Properties predicted by machine learning for materials that may not exist (not calculations).

Calculations on rhombohedral ytterbium tantalum titanium nitride Yb3Ta4Ti8N15 (R-3, no. 148) with ML-r2SCAN+rVV10, quasi-harmonic to first order yield a r2SCAN-calculated average linear thermal expansivity at T = 300 K of 7.4 ppm/K.

With ML-r2SCAN, quasi-harmonic to first order, we obtain for monoclinic Tm4O7BCl (P2_1/c, no. 14) a r2SCAN-calculated average linear thermal expansivity at T = 300 K of 8.3 ppm/K.

Calculations on Bf-titanium monoboride with ML-r2SCAN, quasi-harmonic to first order yield a r2SCAN-calculated average linear thermal expansivity at T = 300 K of 5.9 ppm/K.

Calculations on tetragonal manganese dioxide (MnO2) (P4_2/mnm, no. 136) with ML-r2SCAN+U yield a direction-averaged coefficient of linear thermal expansion (CLTE) at 300 K of 4.6 ppm/K.

With ML-r²SCAN, we obtain for orthorhombic calcium iridium boride Ca2Ir5B4 (Fmmm, no. 69) a direction-averaged coefficient of linear thermal expansion (CLTE) at 300 K of 7.1 ppm/K.

Calculations on TiMoTc (Cmmm) with ML-r2SCAN, quasi-harmonic to first order yield a r2SCAN-calculated average linear thermal expansivity at T = 300 K of 5.9 ppm/K.

Calculations on ScGe2 (Cmcm) with ML-r²SCAN yield a direction-averaged coefficient of linear thermal expansion (CLTE) at 300 K of 13.8 ppm/K.

With ML-r2SCAN, quasi-harmonic to first order, we obtain for orthorhombic calcium yttrium oxide Ca3Y4O9 (Cmm2, no. 35) a r2SCAN-calculated average linear thermal expansivity at T = 300 K of 9.7 ppm/K.

Calculations on monoclinic Mg5SeS4 (C2/m, no. 12) with ML-r2SCAN+rVV10, quasi-harmonic to first order yield a r2SCAN-calculated average linear thermal expansivity at T = 300 K of 14.9 ppm/K.

With ML-r²SCAN, we obtain for NSn2 (Cmcm) a direction-averaged coefficient of linear thermal expansion (CLTE) at 300 K of 14.1 ppm/K.

With ML-r2SCAN, quasi-harmonic to first order, we obtain for Hf2SiAs3 (P-4m2) a r2SCAN-calculated average linear thermal expansivity at T = 300 K of 9.9 ppm/K.

With ML-r2SCAN, quasi-harmonic to first order, we obtain for rhombohedral dysprosium zirconium oxide DyZrO (R-3m, no. 166) a r2SCAN-calculated average linear thermal expansivity at T = 300 K of 8.1 ppm/K.

Calculations on tetragonal Rh9Ge4B2 (I-42m, no. 121) with ML-r2SCAN, quasi-harmonic to first order yield a r2SCAN-calculated average linear thermal expansivity at T = 300 K of 8.8 ppm/K.

With ML-r²SCAN, we obtain for Hf2Si (Pmn21) a direction-averaged coefficient of linear thermal expansion (CLTE) at 300 K of 6.9 ppm/K.

Calculations on orthorhombic intermetallic MnCo2Pd3 (Cmmm, no. 65) with ML-r2SCAN, quasi-harmonic to first order yield a r2SCAN-calculated average linear thermal expansivity at T = 300 K of 13.1 ppm/K.

Calculations on triclinic PdGa2TiHf2O11 (P-1, no. 2) with ML-r²SCAN yield a direction-averaged coefficient of linear thermal expansion (CLTE) at 300 K of 5.7 ppm/K.

Calculations on orthorhombic intermetallic MnCoZn2 (Immm, no. 71) with ML-r2SCAN, quasi-harmonic to first order yield a r2SCAN-calculated average linear thermal expansivity at T = 300 K of 14.1 ppm/K.

Calculations on Hf3P4 (P4/m) with ML-r²SCAN yield a direction-averaged coefficient of linear thermal expansion (CLTE) at 300 K of 8.5 ppm/K.

With ML-r2SCAN, quasi-harmonic to first order, we obtain for BaSr2La3Y3V3O18 (Pc) a r2SCAN-calculated average linear thermal expansivity at T = 300 K of 9.6 ppm/K.

With ML-r2SCAN, quasi-harmonic to first order, we obtain for cubic niobium iron tungsten carbide Nb3Fe2WC (Fd-3m, no. 227) a r2SCAN-calculated average linear thermal expansivity at T = 300 K of 6.0 ppm/K.

Calculations on rhombohedral GeV4Se8 (R3m, no. 160) with ML-r2SCAN+rVV10 yield a direction-averaged coefficient of linear thermal expansion (CLTE) at 300 K of 11.3 ppm/K.

Calculations on Al2SiSbAs2 (P1) with ML-r2SCAN+rVV10, quasi-harmonic to first order yield a r2SCAN-calculated average linear thermal expansivity at T = 300 K of 4.4 ppm/K.

With ML-r2SCAN, quasi-harmonic to first order, we obtain for cubic intermetallic BaCo3 (Fm-3m, no. 225) a r2SCAN-calculated average linear thermal expansivity at T = 300 K of 16.9 ppm/K.

Calculations on monoclinic TcNi4Mg14LiO20 (P2_1/m, no. 11) with ML-r²SCAN yield a direction-averaged coefficient of linear thermal expansion (CLTE) at 300 K of 10.5 ppm/K.

With ML-r2SCAN, quasi-harmonic to first order, we obtain for La3Ta4Nb8Te16Se8 (R-3m) a r2SCAN-calculated average linear thermal expansivity at T = 300 K of 10.0 ppm/K.

With ML-r²SCAN, we obtain for orthorhombic manganese iron nickel nitride MnFe2NiN (Pmm2, no. 25) a direction-averaged coefficient of linear thermal expansion (CLTE) at 300 K of 10.8 ppm/K.

Calculations on monoclinic RhPtTiCaO6 (C2/m, no. 12) with ML-r2SCAN, quasi-harmonic to first order yield a r2SCAN-calculated average linear thermal expansivity at T = 300 K of 6.3 ppm/K.

With ML-r²SCAN, we obtain for Nb9Se3S5 (P63/m) a direction-averaged coefficient of linear thermal expansion (CLTE) at 300 K of 8.9 ppm/K.

Calculations on rhombohedral Hf4OC2N (R-3m, no. 166) with ML-r2SCAN, quasi-harmonic to first order yield a r2SCAN-calculated average linear thermal expansivity at T = 300 K of 6.5 ppm/K.

Calculations on monoclinic barium strontium iron fluoride Ba2Sr3Fe2F16 (Pm, no. 6) with ML-r2SCAN, quasi-harmonic to first order yield a r2SCAN-calculated average linear thermal expansivity at T = 300 K of 22.9 ppm/K.

With ML-r2SCAN, quasi-harmonic to first order, we obtain for TlPr3O6 (Ia-3) a r2SCAN-calculated average linear thermal expansivity at T = 300 K of 7.9 ppm/K.

Calculations on rhombohedral Sm2C3N6 (R-3c, no. 167) with ML-r2SCAN, quasi-harmonic to first order yield a r2SCAN-calculated average linear thermal expansivity at T = 300 K of 4.2 ppm/K.